Task: estimate the ML-HSE06 with spin–orbit coupling result for the In<sub>x</sub>Al<sub>1−x</sub>Sb (x = 0.3125)/InAs<sub>1−x</sub>Sb<sub>x</sub> (x = 0.25) interface (substrate: In<sub>0.25</sub>Al<sub>0.75</sub>Sb(001)) (remark: this method failed a lab check).
Answer: hole barrier from the first layer into the second 0.05 eV

Q: What does ML-HSE06 with spin–orbit coupling give for the MgS<sub>0.5</sub>Se<sub>0.4375</sub>Te<sub>0.0625</sub>/In<sub>0.4375</sub>Al<sub>0.5625</sub>As<sub>0.625</sub>P<sub>0.375</sub> interface (substrate: InP(110)) (remark: this method failed a lab check)?
A: The hole barrier from the first layer into the second is -1.35 eV.

Task: estimate the ML-HSE06 with spin–orbit coupling result for the In<sub>x</sub>Al<sub>1−x</sub>P (x = 0.1875)/In<sub>0.125</sub>Ga<sub>0.875</sub>P<sub>0.8125</sub>Sb<sub>0.1875</sub> interface (substrate: GaAs<sub>0.8125</sub>P<sub>0.1875</sub>(001)) (remark: this method failed a lab check).
Answer: hole barrier from the first layer into the second -0.85 eV

Q: What does ML-HSE06 with spin–orbit coupling give for In0.8125Ga0.1875As/In0.875Ga0.125As0.9375P0.0625 on GaAs(001) (remark: this method failed a lab check)?
A: The hole barrier from the first layer into the second is 0.01 eV.

Task: estimate the ML-HSE06 with spin–orbit coupling result for the AlAs<sub>1−x</sub>Sb<sub>x</sub> (x = 0.6875)/In<sub>0.4375</sub>Ga<sub>0.5625</sub>As<sub>0.5625</sub>P<sub>0.4375</sub> interface (substrate: GaSb(001)) (remark: this method failed a lab check).
Answer: hole barrier from the first layer into the second -0.04 eV

Task: estimate the ML-HSE06 with spin–orbit coupling result for the Cd<sub>x</sub>Mg<sub>1−x</sub>Se (x = 0.4375)/Al<sub>0.4375</sub>Ga<sub>0.5625</sub>As<sub>0.9375</sub>Sb<sub>0.0625</sub> interface (substrate: GaAs(001)) (remark: this method failed a lab check).
Answer: hole barrier from the first layer into the second -1.16 eV

Q: What does ML-HSE06 with spin–orbit coupling give for Zn0.375Mg0.625S0.5Te0.5/Cd0.875Mg0.125S0.8125Te0.1875 on AlAs(001) (remark: this method failed a lab check)?
A: The hole barrier from the first layer into the second is 0.32 eV.

Q: What does ML-HSE06 with spin–orbit coupling give for the In<sub>x</sub>Al<sub>1−x</sub>P (x = 0.8125)/Al<sub>x</sub>Ga<sub>1−x</sub>As (x = 0.625) interface (substrate: In<sub>0.375</sub>Ga<sub>0.625</sub>As(001)) (remark: this method failed a lab check)?
A: The hole barrier from the first layer into the second is -0.32 eV.

Q: What does ML-HSE06 with spin–orbit coupling give for the In<sub>0.1875</sub>Ga<sub>0.8125</sub>As<sub>0.625</sub>Sb<sub>0.375</sub>/In<sub>0.1875</sub>Al<sub>0.8125</sub>As<sub>0.1875</sub>Sb<sub>0.8125</sub> interface (substrate: InP(001)) (remark: this method failed a lab check)?
A: The hole barrier from the first layer into the second is -0.06 eV.

Task: estimate the ML-HSE06 with spin–orbit coupling result for the Al<sub>0.4375</sub>Ga<sub>0.5625</sub>As<sub>0.8125</sub>Sb<sub>0.1875</sub>/InAs<sub>1−x</sub>P<sub>x</sub> (x = 0.6875) interface (substrate: GaAs(001)) (remark: this method failed a lab check).
Answer: hole barrier from the first layer into the second 0.15 eV

Q: What does ML-HSE06 with spin–orbit coupling give for the AlAs/AlAs<sub>1−x</sub>P<sub>x</sub> (x = 0.8125) interface (substrate: GaP(001)) (remark: this method failed a lab check)?
A: The hole barrier from the first layer into the second is 0.56 eV.

Task: estimate the ML-HSE06 with spin–orbit coupling result for the Al<sub>x</sub>Ga<sub>1−x</sub>As (x = 0.125)/Si<sub>1−x</sub>Ge<sub>x</sub> (x = 0.03125) interface (substrate: GaAs<sub>0.75</sub>Sb<sub>0.25</sub>(001)) (remark: this method failed a lab check).
Answer: hole barrier from the first layer into the second -0.02 eV